Calculated results with some random noise added

wurtzite GaN (P63mc), single F interstitial and As on the N sublattice on neighbouring sites; approximate HSE06 (remark: As_N–F_i can rearrange into a lower defect; F_i can rearrange into a lower defect); binding energy (positive if they attract) (Fermi level at mid-gap) 0 eV
HfZrO4 (Pc), N on the O sublattice immediately neighbouring substitutional Ta on the Hf site, an ordered alloy; approximate HSE06; binding energy associated with N_O(-1) + Ta_Hf(0) → N_O–Ta_Hf(-1) 0.61 eV
α-Al2O3, complex of Ge replacing an Al atom and a Zn_Al substitution; approximate HSE06; binding energy (positive if they attract) (Ge_Al(+1) + Zn_Al(0) → Ge_Al–Zn_Al(+1)) -0.07 eV
rhombohedral LaAlO3, vacancy on the O sublattice with the Si-on-Al substitution as its nearest neighbour; approximate HSE06; binding energy of the complex formed via Si_Al(+1) + v_O(+1) → Si_Al–v_O(+2) -0.03 eV